# Surrogate-model predictions for known or invented materials (not calculations)

compound, space group, case, functional, ionization energy [eV]
BaBi2O4, R-3m, "(0001) surface, from the bulk band edges", ML-HSE06 hybrid DFT, 4.9
monoclinic O14H8AgN5, "C2/c, No. 15", "(1 1 -1) slab, from the bulk band edges", ML-r2SCAN+rVV10, 6.5
monoclinic BaTaCu2As3 (barium tantalum copper arsenide), "C2, No. 5", "(2 0 -1) slab, from the bulk band edges", ML-HSE06 hybrid DFT, 4.3
cubic Rb2Ge2Se5, "P-43m, No. 215", "(1 1 0) slab, from the bulk band edges", ML-HSE06 hybrid DFT, 5.6